Estimated by a model fitted to DFT

At the estimated r²SCAN+rVV10 level, Co(0001) deposited on NbN(001) (remark: this method has passed no lab check, and failed one on pairs that react) shows an ideal work of separation of 3.07 J/m². At the estimated r²SCAN+rVV10 level, P63/mmc NbSe2(0001) on P21/m TaSe3(10-1) shows an ideal work of separation of 0.26 J/m². According to estimated r²SCAN+rVV10, Sn(100) deposited on B-terminated TaB2(0001) (remark: this method has passed no lab check, and failed one on pairs that react) has an ideal work of separation of 1.45 J/m². At the estimated r²SCAN+rVV10 level, Fm-3m VH2(111) on I4/mmm Ba2ZrS4(001) (remark: this method failed a lab check: work of separation) shows an ideal work of separation of 0.65 J/m².